## Mg₂Co₃P₅Pt₁₀ [P1]
ML-r²SCAN results
unscreened plasma energy of free electrons: 2.33 eV

## Ca₂SiRu₃Au₁₀ [I4mm]
ML-r²SCAN results
unscreened plasma energy of free electrons: 3.24 eV

## hafnium zirconium thallium boride (HfZr₂TlB) [P4/mmm]
ML-r²SCAN results
unscreened plasma energy of free electrons: 3.03 eV

## Y2Pt3Sb [I41/amd]
ML-r²SCAN results
unscreened plasma energy of free electrons: 2.69 eV

## aluminum platinum silicide (Al₂Pt₃Si₄) [Imm2]
ML-r²SCAN results
unscreened plasma energy of free electrons: 4.79 eV

## Ca4AlAgNi2 [R-3m]
ML-r²SCAN results
unscreened plasma energy of free electrons: 4.04 eV

## aluminum beryllium germanide (Al₂BeGe) [P2₁/m]
ML-r²SCAN results
unscreened plasma energy of free electrons: 6.28 eV

## niobium palladium silicide (NbPdSi) [Pnma]
ML-r²SCAN results
unscreened plasma energy of free electrons: 2.91 eV

## calcium rhodium bismuth silicide (CaRh₃BiSi) [P-6m2]
ML-r²SCAN results
unscreened plasma energy of free electrons: 4.70 eV

## erbium tantalum silver selenide (ErTa₆AgSe₉) [Pnma]
ML-r²SCAN results
unscreened plasma energy of free electrons: 1.66 eV

## niobium cobalt palladium antimonide (Nb₈Co₂PdSb₄) [I-42m]
ML-r²SCAN results
unscreened plasma energy of free electrons: 2.16 eV

## Ti3Fe [Pm-3m]
ML-r²SCAN results
unscreened plasma energy of free electrons: 4.14 eV

## Mg2Rh3PtSi4 [P-4m2]
ML-r²SCAN results
unscreened plasma energy of free electrons: 4.20 eV

## intermetallic Pt₃In₈Ga [Pm-3m]
ML-r²SCAN results
unscreened plasma energy of free electrons: 6.06 eV

## LaSnAgAu [R3m]
ML-r²SCAN results
unscreened plasma energy of free electrons: 4.02 eV

## intermetallic LaYPtZn [F-43m]
ML-r²SCAN results
unscreened plasma energy of free electrons: 4.22 eV